A fitted model's guesses for real and hypothetical materials (not calculations)

When Ba6RhN2Br3 (C2/m) is calculated with ML-r2SCAN+rVV10, the effective mass of a hole (m*h) is 3.01 m_0.

When Sn7Co17MnMg7O46 (P21/m) is calculated with ML-r2SCAN+U, the effective mass of a hole (m*h) is 14.3 m_0.

When Hf15TcO32 (P1) is calculated with ML-r2SCAN meta-GGA, the effective mass of a hole (m*h) is 12.8 m_0.

When ordered Ba1.5Sr0.5H8PtO8 (P21/c) is calculated with ML-r2SCAN meta-GGA, the effective mass of a hole (m*h) is 15.2 m_0.